Neural-network predictions for known or invented materials (not simulated directly):

We ran ML-r2SCAN on Pt$_5$Rh (Pnma, orthorhombic) and found that its ω$_p$ is 6.4 eV.
We ran ML-r2SCAN on NiSn$_3$Bi$_{16}$Se$_8$ (P4/mmm, tetragonal) and found that its ω$_p$ is 2.9 eV.
We ran ML-r2SCAN+rVV10 on La$_3$Se$_2$S (I4/mmm, tetragonal) and found that its ω$_p$ is 5.0 eV.
We ran ML-r2SCAN+U on sillenite Bi$_{12}$BO$_{20}$ and found that its ω$_p$ is 1.0 eV.
When YNiGa$_4$ (Cmcm, orthorhombic) is calculated with ML-r2SCAN, the ω$_p$ is 4.8 eV.
We ran ML-r2SCAN on ScNi$_4$Sn$_6$ (I$\bar{4}$m2, tetragonal) and found that its ω$_p$ is 3.7 eV.
When SrFe2Si2 (P21/m) is calculated with ML-r2SCAN, the ω$_p$ is 1.8 eV.
We ran an ML model of the bands' velocities (r2SCAN, with PBEsol's spin-orbit correction) on AcIrSi$_3$ (I4mm, tetragonal) and found that its r2SCAN plasma frequency is 4.0 eV.
We ran ML-r2SCAN on Ba$_3$In$_3$Bi$_2$ (Pm, monoclinic) and found that its ω$_p$ is 1.8 eV.
When CrCu$_4$ZnGa$_2$ (P4/mmm, tetragonal) is calculated with ML-r2SCAN, the ω$_p$ is 5.1 eV.
When NaPt$_4$Si$_3$ (Cmcm, orthorhombic) is calculated with ML-r2SCAN, the ω$_p$ is 3.7 eV.
We ran ML-r2SCAN on Zr4Ti3 (P-6) and found that its ω$_p$ is 2.6 eV.
When Pt$_2$CrGa (I4/mmm, tetragonal) is calculated with ML-r2SCAN, the r2SCAN plasma frequency is 2.7 eV.
When FeRh$_6$Ir (Fm$\bar{3}$m, cubic) is calculated with ML-r2SCAN, the ω$_p$ is 6.0 eV.
When Mn$_4$Cu$_3$Pd$_8$Au (Pmc2$_1$, orthorhombic) is calculated with ML-r2SCAN, the ω$_p$ is 4.3 eV.
When La$_2$AuGe (Cmcm, orthorhombic) is calculated with ML-r2SCAN+rVV10, the ω$_p$ is 2.5 eV.